At the ML-r2SCAN+U level, Tl2CuTeF6 [I4/mmm] shows a volume of 17.4 Å³ per atom. According to ML-r2SCAN+rVV10, Ba2NiPd [R3m, No. 160] has a volume of 33.9 Å³ per atom. According to ML-r²SCAN, KGaSeO3 [P-3m1] has a volume of 15.3 Å³ per atom. At the ML-r2SCAN+rVV10 level, NiPdIn6 [C2/m, No. 12] shows a volume of 22.0 Å³ per atom. According to ML-r²SCAN, Ba7Se4 [Pnma, No. 62] has a volume of 43.0 Å³ per atom. According to ML-r²SCAN, La3RhZn2 [P4/mmm, No. 123] has a volume of 25.1 Å³ per atom. At the ML-r²SCAN level, Ba8Ge2Al [C2/m] shows a volume of 44.4 Å³ per atom. According to ML-r2SCAN+U, Cu2MnTeO6 [R3, No. 146] has a volume of 11.0 Å³ per atom. At the ML-r2SCAN+rVV10 level, TlYTe2 [R-3m, No. 166] shows a volume of 34.2 Å³ per atom. According to ML-r²SCAN, P2Ge3In6 [Pmma, No. 51] has a volume of 26.2 Å³ per atom. According to ML-r²SCAN, NdMg2Rh9 [Amm2] has a volume of 15.9 Å³ per atom. At the ML-r2SCAN+rVV10 level, Mn3HS2Br [P2221, No. 17] shows a volume of 19.4 Å³ per atom. According to ML-r²SCAN, AlNi2Pd3 [Cmmm] has a volume of 13.2 Å³ per atom. At the ML-r2SCAN+rVV10 level, Se10H10BCl3LiF4N2S2 [P-1, No. 2] shows a volume of 16.7 Å³ per atom. According to ML-r²SCAN, CaAg2Sn [F-43m] has a volume of 21.5 Å³ per atom. At the ML-r2SCAN+rVV10 level, CaSnSb2S6 [P21/m, No. 11] shows a volume of 24.2 Å³ per atom. At the ML-r²SCAN level, Sc2Mn2Sb2C [C2/m, No. 12] shows a volume of 18.4 Å³ per atom. According to ML-r²SCAN, Ni3In9Ge2 [P3m1, No. 156] has a volume of 21.2 Å³ per atom. According to ML-r²SCAN, MgNi2S4 [P-1, No. 2] has a volume of 16.8 Å³ per atom. According to ML-r²SCAN, La4Mg17Sb2PbC10 [I-4m2, No. 119] has a volume of 17.8 Å³ per atom. According to ML-r2SCAN+rVV10, Ca4NpSe5 [I4/mmm, No. 139] has a volume of 26.0 Å³ per atom. At the ML-r²SCAN level, Zr2Re7N14 [Amm2, No. 38] shows a volume of 11.5 Å³ per atom. At the ML-r²SCAN level, Sr4Ga4Ni6Sn4PdRh [P-4m2, No. 115] shows a volume of 19.7 Å³ per atom. According to ML-r²SCAN, La12Zn3Si3Ni4Ag4 [I4/mcm] has a volume of 25.2 Å³ per atom.